These calculated values have been blurred a little, so none is exact.

With the approximate PBE0 functional, the binding energy (positive if they attract) (Mg_Hf(-2) + N_O(+2) → Mg_Hf–N_O(0)) for a Mg–N defect pair (Mg<sub>Hf</sub>–N<sub>O</sub>) in orthorhombic Hf1 O2 (Pca2<sub>1</sub>, No. 29) (remark: the host may rearrange around Mg_Hf–N_O(0)) works out to about 1.20 eV.
The table lists the approximate r2SCAN+rVV10 with HSE06 band edges electron barrier from the lower sheet into the upper for a PbFI/PbI<sub>2</sub> heterobilayer as about 0.27 eV.
Within approximate r2SCAN+rVV10 with HSE06 band edges, the conduction offset (film less substrate) for the SrS<sub>2</sub>(112) (I4/mcm)/SrAgP(10-12) (P6<sub>3</sub>/mmc) heterojunction comes to about 0.51 eV.
For the metastable transition level below conduction band (-1/-2) for a Mg–S defect pair (Mg<sub>C</sub>–S<sub>C</sub>) in diamond (C), the approximate HSE06 value is -0.34 eV.
In approximate HSE06, the transition level below conduction band (+2/0) associated with a P–F defect pair (P<sub>C</sub>–F<sub>i</sub>) in 4H-SiC (P6<sub>3</sub>mc, No. 186) (remark: P_C–F_i(+2) is lower with its parts further apart) is 2.0 eV.
Evaluating the electron barrier from the lower sheet into the upper for a MoSSe/GaGeTe heterobilayer with approximate r2SCAN+rVV10 with HSE06 band edges gives 0.0 eV.
Question: For a N–O defect pair (N<sub>S</sub>–O<sub>S</sub>) in tungstenite (WS<sub>2</sub>) (P6<sub>3</sub>/mmc, No. 194), what is the binding energy (positive if they attract) (Fermi level at the conduction band's bottom) in approximate HSE06? Answer: -0.2 eV.
Approximate r2SCAN energy relative to the main interface site (in place of Ge, in the first atomic layer of Ge) for P in place of Ge or Si at the interface of Ge on Si(110) (1.59×10¹⁴ per cm²): 0.08 eV.
The approximate HSE06 data give the binding energy (positive if they attract) (between neutral defects) for an Al–F defect pair (Al<sub>Ge</sub>–F<sub>O</sub>) in hexagonal GeO<sub>2</sub> as 4.96 eV.
System: Li on Ga's site next to Zn on Ga's site in β-Ga2O3 (C2/m); functional: approximate r2SCAN; binding energy (positive if they attract) (Li_Ga(-2) + Zn_Ga(-1) → Li_Ga–Zn_Ga(-3)): about -0.5 eV.
The approximate r2SCAN with HSE06 band edges value of the electron barrier for Hf<sub>3</sub>Rh<sub>5</sub> on Si(001) (remark: this method failed its lab check) is 0.10 eV.
For a system consisting of Ni-vacancy-assisted migration of Ni-site Au in fcc Ni (Fm-3m, No. 225), the approximate r2SCAN solute-vacancy binding energy (positive if they attract) is 0.25 eV.
Next is Fd-3m LaMg2(111) on P41212 MgAs4(100) (remark: this method failed a lab check: work of separation), where approximate r2SCAN+rVV10 puts the work of separation at 2.11 J/m².
With the approximate HSE06 functional, the migration barrier (along [1 0 1]) for interstitial Ti diffusion in monoclinic ZrO<sub>2</sub> (P2<sub>1</sub>/c, No. 14, q = +2) (remark: If the spin changes on the way, to 2 unpaired electrons, the barrier in HSE06 could be as low as 2.35 eV) works out to about 2.17 eV.
